Predictions of a model fitted to DFT for materials that may not exist (not simulated directly):

Compound  Symmetry  Theory  Remark  Result
RhMgBO5  Cc, no. 9  ML-r2SCAN meta-GGA  -  formation energy -1.8 eV per atom
Si0.68Y0.24Ti0.08O0.979N0.6 glass  -  an ML model of a learned potential  -  mass density ρ_m 3.4 g/cm^3
Sn (101) contact to monolayer PtSe2  -  ML-r2SCAN+rVV10 with HSE06 band edges  this method failed a lab check  electron injection barrier 0.7 eV
Lu2WO6 (100)/BaO (100) interface  -  ML-r2SCAN+rVV10  this method failed a lab check  work per unit area to separate the interface into two free surfaces 1.3 J m-2